{"compound": "monoclinic HfSnSe₃ (hafnium tin selenide)", "space_group": "Cm", "system": "Hf_Se–Se_Hf double antisite, charge: 0", "method": "ML-r2SCAN+rVV10", "E_f (close antisite pair) [eV]": 7.01}
{"compound": "cubic Mg₃BaS₄ (magnesium barium sulfide)", "space_group": "P4̄3m", "system": "V_Ba, optimal growth conditions for forming the defect", "method": "ML-r2SCAN with HSE06 band edges", "remark": "further charges may be stable", "defect formation energy with E_F halfway between the VBM and CBM [eV]": 1.58}
{"compound": "rhombohedral La₂SeF₄", "space_group": "R3̄m", "system": "V_F", "method": "ML-r2SCAN with HSE06 band edges", "remark": "further charges may be stable", "(+/0) defect level above the top of the valence band [eV]": 3.08}
{"compound": "FrRb3Tl4PdCl11", "space_group": "P2/m", "method": "ML-hybrid DFT (HSE06)", "estimated bandgap energy [eV]": 1.31}